Machine-learning estimates, not calculations

| crystal | theory | remark | result |
|---|---|---|---|
| tetragonal BiOI(001) covered by tetragonal MgF2(110) | surrogate r2SCAN+rVV10 | - | ideal work of separation (W_sep) 0.17 J m⁻² |
| tetragonal InGaAs2(001) [zincblende (100)] covered by MgCu2-type ScNi2(111) | surrogate r2SCAN+rVV10 | this method failed a lab check: work of separation | ideal work of separation (W_sep) 2.71 J m⁻² |
| orthorhombic TiGe2(111) covered by orthorhombic ZrGe2(021) | surrogate r2SCAN+rVV10 | - | ideal work of separation (W_sep) 1.59 J m⁻² |
| orthorhombic PdGe(011) covered by CuAu-type NbIr(101) | surrogate r2SCAN+rVV10 | - | ideal work of separation (W_sep) 2.9 J m⁻² |
| cubic ZnSe(111)A covered by cubic Na2S(111) | surrogate r2SCAN+rVV10 | - | ideal work of separation (W_sep) 0.58 J m⁻² |
| trigonal Ac2O3(0001) covered by InSe(0001) (P6_3/mmc) | surrogate r2SCAN+rVV10 | - | ideal work of separation (W_sep) 0.82 J m⁻² |
| sulvanite-type Cu3VSe4(100) covered by B1 ErAs(100) | surrogate r2SCAN+rVV10 | this method failed a lab check: work of separation | ideal work of separation (W_sep) 1.05 J m⁻² |
| Zr(0001)/IrSi(011) (MnP type) | surrogate r2SCAN+rVV10 | this method has passed no lab check, and failed one on pairs that react | separation work 4.42 J m⁻² |
| trigonal Ag2F(01-11) covered by cubic TiRu(100) | surrogate r2SCAN+rVV10 | - | ideal work of separation (W_sep) 3.43 J m⁻² |
| monoclinic BiSe2(100) covered by cubic FeNi3(110) | surrogate r2SCAN+rVV10 | this method failed a lab check: work of separation | ideal work of separation (W_sep) 2.71 J m⁻² |
| triclinic HfZrO4(001) [baddeleyite (001)] covered by rhombohedral RbSmSe2(0001) | surrogate r2SCAN+rVV10 | - | ideal work of separation (W_sep) 0.39 J m⁻² |
| cubic KCl(100) covered by bct In(110) | surrogate r2SCAN+rVV10 | this method failed a lab check: work of separation | ideal work of separation (W_sep) 0.23 J m⁻² |